formula; symmetry; system; theory; remark; result
interface of InxGa1−xAs (x = 0.3125) with InxAl1−xAs (x = 0.3125) (substrate: In0.375Al0.625As(001)); -; -; ML-HSE06 + spin-orbit coupling; this method failed a lab check; hole barrier from the first layer into the second 0.37 eV
SrMoO4(001) (scheelite structure) with an Al(001) overlayer; -; -; ML-r2SCAN+rVV10 with HSE06 band edges; -; electron barrier 0.57 eV
orthorhombic BeGeO3 (110); #72; -; ML-r2SCAN meta-GGA; -; ionization energy 8.00 eV
Pm-3m ScAl3(100) on Fm-3m CaO(100); -; -; ML-r2SCAN+rVV10 with HSE06 band edges; this method failed a lab check; electron barrier 1.30 eV
tetragonal GdYTeO6; #142; -; ML-r2SCAN+U, with HSE06's ε∞; -; static dielectric constant 14.8
LaZrRe2Os2; Cmc21; (023) surface; ML-r2SCAN meta-GGA; -; surface energy 2.28 J/m2
monoclinic TbSc3Cu5Ge3 (100); #6; -; ML-r2SCAN meta-GGA; -; work function 3.42 eV
amorphous Zn58C19In17Sn6 oxide; -; -; ML-r2SCAN meta-GGA; a learned potential made the glass; static dielectric constant 12.7
cubic BaIr2; #227; Ir and Ba on each other's sites, charge: 0; ML-r2SCAN meta-GGA; -; energy to exchange two nearby atoms 3.99 eV
Si-terminated Ti3SiC2(0001) (312 MAX structure) with an Ir(001) overlayer; -; -; ML-r2SCAN+rVV10; this method failed a lab check; work of separation 5.44 J/m²
monoclinic Sr2Ag2Se3; #12; -; ML-HSE06 hybrid DFT; -; electronic permittivity 6.08
trigonal Zr4ScAl2W; #149; Zr and W on each other's sites, charge: 0; ML-r2SCAN meta-GGA; -; energy to exchange two nearby atoms 0.31 eV
a-Si0.8Mg0.2O1.8/4H-SiC; -; -; ML-r2SCAN with hybrid band edges; "a learned potential made the glass; this method failed a lab check"; electron barrier 2.63 eV
amorphous Al60Ta20Ga20 oxide; -; -; ML-r2SCAN meta-GGA; a learned potential made the glass; static dielectric constant 10.8
trigonal Lu2Te4O11; #164; -; ML-HSE06 hybrid DFT; -; electronic permittivity 4.03
GaAs/Al0.1875Ga0.8125As0.75Sb0.25 on GaAs(001); -; -; ML-HSE06 + spin-orbit coupling; this method failed a lab check; hole barrier from the first layer into the second -0.29 eV
glassy Si33.5Zr2.5O48N16; -; -; ML-r2SCAN+rVV10; a learned potential made the glass; Young's modulus 106 GPa
Hf(0001) on Li2SiO3(100) (lithium metasilicate structure); -; -; ML-r2SCAN+rVV10; this method failed a lab check; work of separation 0.91 J/m²
monoclinic La2CoIrSe2 (001); #4; -; ML-RPBE; -; adsorption energy of H by RPBE -0.37 eV
interface of Ge with AlxGa1−xAs (x = 0.4375) (substrate: Ge(001)); -; -; ML-HSE06 + spin-orbit coupling; this method failed a lab check; hole barrier from the first layer into the second 0.83 eV
WSi2(001)/RbTmO2(0001) Schottky contact; -; -; ML-r2SCAN+rVV10 with HSE06 band edges; "this method failed a lab check; 4f levels left out"; electron barrier 4.36 eV
monolayer SnS on RhTe2; -; -; ML-r2SCAN+rVV10; -; unrelaxed work of separation 0.40 J/m²
rhombohedral Y3Pd6PtAs2; #166; -; ML-r2SCAN meta-GGA; -; estimated band gap 0.00 eV
interface of Si1−xGex (x = 0.59375) with Si1−xGex (x = 0.78125) (substrate: Ge(110)); -; -; ML-HSE06 + spin-orbit coupling; this method failed a lab check; hole barrier from the first layer into the second -0.11 eV
amorphous Sn61Al24Si10Hf5 oxide; -; -; ML-r2SCAN meta-GGA; a learned potential made the glass; static dielectric constant 12.5
NbNiTe5 (2L); -; -; ML-r2SCAN+rVV10; this method failed a lab check; work of separation 0.351 J/m²
monoclinic RbV5Se8; #12; -; ML-r2SCAN meta-GGA; -; formation energy -1.09 eV/atom
Ge/Si0.28125Ge0.59375Sn0.125 on Si(001); -; -; ML-HSE06 + spin-orbit coupling; this method failed a lab check; hole barrier from the first layer into the second 0.01 eV
tetragonal WMoN (110); #129; -; an ML model of the study of adsorption in HSE06+D4 (starting from r2SCAN's structures); -; adsorption energy of CO by HSE06+D4 -2.40 eV
monoclinic Ti4SnSe8; #12; -; ML-HSE06 hybrid DFT; -; estimated band gap 0.00 eV
amorphous Sb57Ti43 oxynitride with 28% N; -; -; ML-r2SCAN meta-GGA; a learned potential made the glass; estimated gap with tail states 1.96 eV
monoclinic tin niobate (SnNb2O6); #15; indium atom occupying a tin lattice site; ML-HSE06 hybrid DFT; further charges may be stable; transition level above valence band (0/-1) 1.30 eV